Estimates for ideal, clean interfaces

| Formula | Method | Remark | Interfacial work of separation [J m-2] |
|---|---|---|---|
| rutile IrO2(101)/fcc Co(111) | ML-predicted r2SCAN+rVV10 | - | 3.31 |
| cubic TiN(100)/tetragonal AlInP2(100) [zincblende (110)] | ML-predicted r2SCAN+rVV10 | this method failed a lab check: work of separation | 0.89 |
| hexagonal V2AlC(0001)/cubic SnTe(110) | ML-predicted r2SCAN+rVV10 | this method failed a lab check: work of separation | 2.27 |
| fcc Pd(111)/tetragonal Pb2ZrTiO6(110) [perovskite (100)] | ML-predicted r2SCAN+rVV10 | this method failed a lab check: work of separation | 1.44 |
| cubic Mo3Ga(111)/orthorhombic HfTe5(010) | ML-predicted r2SCAN+rVV10 | - | 1.9 |
| CrB-type TaB(010)/tetragonal BaTiO3(100) | ML-predicted r2SCAN+rVV10 | this method failed a lab check: work of separation | 3.29 |
| tetragonal NbAs(103)/fcc Au(100) | ML-predicted r2SCAN+rVV10 | - | 1.99 |
| Os(0001) on AlF3(01−12) (rhombohedral trifluoride structure) | ML-predicted r2SCAN+rVV10 | this method failed a lab check: a work of adhesion's change between two substrates | 0.46 |
| bcc W(110)/monoclinic Ga2O3(100) | ML-predicted r2SCAN+rVV10 | this method failed a lab check: work of separation | 1.16 |
| R32 Ni3Se2(10-11) on R-3m CuFeO2(01-12) | ML-predicted r2SCAN+rVV10 | this method failed a lab check: work of separation | 0.8 |
| Pt(001) deposited on Nb-terminated Nb2AlC(0001) (211 MAX structure) | ML-predicted r2SCAN+rVV10 | this method has passed no lab check, and failed one on pairs that react | 6.68 |
| TiSi2(111) [Fddd]/fcc Rh(110) | ML-predicted r2SCAN+rVV10 | - | 5.23 |
| tetragonal Zr3Ge(100)/rhombohedral NaLuS2(10-14) | ML-predicted r2SCAN+rVV10 | this method failed a lab check: work of separation | 1.43 |
| rhombohedral NiS(11-20)/hexagonal LaZn5(0001) | ML-predicted r2SCAN+rVV10 | - | 1.95 |
| RuAl(110) on CaMoO4(112) (scheelite structure) | ML-predicted r2SCAN+rVV10 | this method failed a lab check: a work of adhesion's change between two substrates | 0.95 |
| R3m NiS(11-20) on P-3m1 HfS2(0001) | ML-predicted r2SCAN+rVV10 | this method failed a lab check: work of separation | 0.29 |